Al4LuLiC4 (space group P-3m1, #164), temperature: 300 K
functional: ML-r2SCAN
isotopically pure lattice thermal conductivity: 14.0 W/(m K)

HoRuSbO6 (space group P42nm), at 300 K
functional: ML-r2SCAN
isotopically pure lattice thermal conductivity: 12.8 W/(m K)

LuKPo2 (space group P6_3/mmc, #194)
functional: ML-r2SCAN+rVV10
mean lattice thermal conductivity with one isotope of each element at 300 K by the Boltzmann equation in r2SCAN: 2.10 W/(m K)

InLiS2 (space group Ia-3d, #230), temperature: 300
functional: ML-r2SCAN
mean lattice thermal conductivity with one isotope of each element at 300 K by the Boltzmann equation in r2SCAN: 2.40 W/(m K)

Ga3Ca3KAs8 (space group Pnnm, #58)
functional: ML-r2SCAN
mean lattice thermal conductivity with one isotope of each element at 300 K by the Boltzmann equation in r2SCAN: 2.48 W/(m K)

ZrNa2Se3 (space group Pnma, #62)
functional: ML-r2SCAN+rVV10
mean lattice thermal conductivity with one isotope of each element at 300 K by the Boltzmann equation in r2SCAN: 1.07 W/(m K)

BaAu2Te2 (space group I41/amd), temperature: 300
functional: ML-r2SCAN+rVV10
mean lattice thermal conductivity with one isotope of each element at 300 K by the Boltzmann equation in r2SCAN: 0.75 W/(m K)

GdYH2O2 (space group I-42d, #122), temperature: 300
functional: ML-r2SCAN
mean lattice thermal conductivity with one isotope of each element at 300 K by the Boltzmann equation in r2SCAN: 19.3 W/(m K)

LaPrSeNF (space group P21), at 300 K
functional: ML-r2SCAN
isotopically pure lattice thermal conductivity: 3.00 W/(m K)

Al2MgGeN4 (space group Pmn2_1, #31), temperature: 300
functional: ML-r2SCAN
mean lattice thermal conductivity with one isotope of each element at 300 K by the Boltzmann equation in r2SCAN: 99 W/(m K)

ordered SrSn1.5Ge0.5TeS4 (space group P2_1/m, #11), temperature: 300 K
functional: ML-r2SCAN+rVV10
isotopically pure lattice thermal conductivity: 0.69 W/(m K)

Al3Li2KAsP3 (space group Imm2, #44), temperature: 300 K
functional: ML-r2SCAN+rVV10
isotopically pure lattice thermal conductivity: 5.0 W/(m K)

ordered Ba0.25Ca1.75Zr3O8 (space group I4/mmm, #139), temperature: 300 K
functional: ML-r2SCAN
isotopically pure lattice thermal conductivity: 3.12 W/(m K)

Al3Hg2Ag3Se8 (space group P-4, #81)
functional: ML-r2SCAN
mean lattice thermal conductivity with one isotope of each element at 300 K by the Boltzmann equation in r2SCAN: 0.42 W/(m K)

Mg2CuSi2S7 (space group P-421m), at 300 K
functional: ML-r2SCAN
isotopically pure lattice thermal conductivity: 2.53 W/(m K)

Y2SeS2 (space group Immm, #71)
functional: ML-r2SCAN+rVV10
mean lattice thermal conductivity with one isotope of each element at 300 K by the Boltzmann equation in r2SCAN: 7.8 W/(m K)

BeSiSb2 (space group I-42d, #122)
functional: ML-r2SCAN
mean lattice thermal conductivity with one isotope of each element at 300 K by the Boltzmann equation in r2SCAN: 87 W/(m K)

CoMgCl4 (space group P2/m, #10), temperature: 300 K
functional: ML-r2SCAN+rVV10
isotopically pure lattice thermal conductivity: 4.7 W/(m K)

FeCaSrF7 (space group P2_1/c, #14), temperature: 300 K
functional: ML-r2SCAN+U
isotopically pure lattice thermal conductivity: 1.12 W/(m K)

Al2YCeO6 (space group R32, #155), temperature: 300 K
functional: ML-r2SCAN+U
isotopically pure lattice thermal conductivity: 7.0 W/(m K)

Rb6Ba3Sr2Th3SnO16 (space group P2/m), at 300 K
functional: ML-r2SCAN
isotopically pure lattice thermal conductivity: 2.02 W/(m K)

TaTiAcO6 (space group C2, #5), temperature: 300 K
functional: ML-r2SCAN
isotopically pure lattice thermal conductivity: 3.18 W/(m K)

PtLa2SrO6 (space group P2_1/c, #14), temperature: 300 K
functional: ML-r2SCAN
isotopically pure lattice thermal conductivity: 2.59 W/(m K)

Al4MgLi2Te8 (space group Pc, #7), temperature: 300
functional: ML-r2SCAN+rVV10
mean lattice thermal conductivity with one isotope of each element at 300 K by the Boltzmann equation in r2SCAN: 3.7 W/(m K)

Cu2Al6O17La4 (space group Cm, #8), temperature: 300 K
functional: ML-r2SCAN
isotopically pure lattice thermal conductivity: 1.73 W/(m K)

SnSr2O2S2 (space group C2/m, #12), temperature: 300 K
functional: ML-r2SCAN
isotopically pure lattice thermal conductivity: 3.8 W/(m K)

CdZn3Al2AmSe8 (space group Cccm, #66), temperature: 300 K
functional: ML-r2SCAN+rVV10
isotopically pure lattice thermal conductivity: 1.77 W/(m K)

V2CaO4 (space group R3m, #160), temperature: 300 K
functional: ML-r2SCAN
isotopically pure lattice thermal conductivity: 8.4 W/(m K)

Zr2PdNaF11 (space group C2/m, #12), temperature: 300 K
functional: ML-r2SCAN
isotopically pure lattice thermal conductivity: 1.37 W/(m K)

Be6O5 (space group C2/m, #12), temperature: 300 K
functional: ML-r2SCAN+rVV10
isotopically pure lattice thermal conductivity: 61 W/(m K)

Au4SiP8 (space group I4_1/a, #88), temperature: 300 K
functional: ML-r2SCAN
isotopically pure lattice thermal conductivity: 0.75 W/(m K)

Fe2ThBa2Si12O6 (space group R-3m, #166), temperature: 300
functional: ML-r2SCAN
mean lattice thermal conductivity with one isotope of each element at 300 K by the Boltzmann equation in r2SCAN: 11.5 W/(m K)